Values estimated by a neural network:

ZnIrW (R-3m) was studied in ML-r2SCAN, where its imaginary dielectric function ε2 (interband only) at 1.25 eV equals 27.2.